Surrogate-model predictions for possibly hypothetical materials.

Formula; Symmetry; Case; Functional; Remark; Result
SrCuSn4O10; P4/ncc; Sr diffusion via vacancies, ion charge: 2, path: the easiest; ML-HSE06 on a learned potential's paths; -; diffusion barrier 3.91 eV
Mg5CBi2; C2/c; -; ML-DFT (r2SCAN); -; hole mass 0.34 m0
Na2LiInAs2; P-1; -; ML-r2SCAN+rVV10; -; hole mass 0.64 m0
ScGa on GaP(110); -; -; ML-DFT (r2SCAN); -; interfacial energy per unit area (γ_int) -0.36 J/m²
GaSb(110) (F-43m)/SrTiO3(100) (Pm-3m); -; -; ML-r2SCAN+rVV10 with HSE06 band edges; -; valence band offset (GaSb relative to SrTiO3) 2.86 eV
K3GeBi2; Imma; -; ML-r2SCAN+rVV10; -; bulk modulus K 18.0 GPa
Pd7AuSb2; P4332; -; ML-DFT (r2SCAN); -; predicted band gap 0.00 eV
Zr(0001) on Y2SiO5(001) (X2 oxyorthosilicate structure); -; -; ML-r2SCAN+rVV10 with HSE06 band edges; -; n-type Schottky barrier height 2.16 eV
CsRbCa2As2; P4mm; As migration by the vacancy mechanism, charge: -3, path: the easiest; ML-r2SCAN+rVV10 on a learned potential's paths; -; diffusion barrier 1.45 eV
Cc Cu2SiSe3(010) on I41/amd ScVO4(101); -; -; ML-r2SCAN+rVV10; this method failed a lab check; interfacial work of separation 0.78 J/m²
melt-quenched amorphous antimony-tellurium-selenium (17 at.% Sb, 23 at.% Te and 60 at.% Se); -; -; an ML model of a learned potential; -; specific mass 5.08 g cm⁻³
ordered Ba2.5Sr2.5MgO6; P-4m2; -; ML-hybrid DFT (HSE06); -; predicted band gap 3.82 eV
TaP(001) (I41md) on FeAs2(010) (Pnnm), coincidence cell 2; -; -; ML-r2SCAN+rVV10; this method failed a lab check; interfacial work of separation 3.42 J/m²
Rb2BeHfS4; Fddd; -; ML-r2SCAN+rVV10; -; hole mass 1.51 m0
amorphous Bi26Mg37In15Te22; -; -; ML-r2SCAN with HSE06's shift; "a learned potential made the glass; this method failed a lab check"; predicted Tauc bandgap Eg 1.10 eV
TiNiSn(110) (F-43m) on ZnSe(111)A (F-43m); -; -; ML-r2SCAN+rVV10; this method failed a lab check; interfacial work of separation 1.53 J/m²